Estimated by a model fitted to DFT

Formula & Method & Remark & Work of separation [J/m²] \\
\hline
TiN(001) on a CuAl2-type W$_2$B(101) substrate & surrogate r2SCAN+rVV10 & this method has passed no lab check, and failed one on pairs that react & 2.73 \\